Calculated results with some random noise added

Task: estimate the approximate HSE06 result for the C_O-Ti_Hf complex in monoclinic HfO2 (remark: C_O–Ti_Hf(+6) may not be converged).
Answer: +6/+4 charge-state transition energy above the VBM 1.63 eV

Task: estimate the approximate HSE06 result for a Ga_Zr substitution paired with a silicon atom occupying a zirconium site in monoclinic ZrO2 (P21/c) (remark: the host may rearrange around Ga_Zr–Si_Zr(+1); the host may rearrange around Ga_Zr–Si_Zr(+2)).
Answer: ε(+2/+1) above the valence band maximum 0.44 eV

Q: What does approximate HSE06 give for a complex of substitutional P on the C sublattice and S replacing a C atom in 4H-SiC?
A: The energy lowering upon pairing, P_C(+1) + S_C(+2) → P_C–S_C(+3) is -0.76 eV.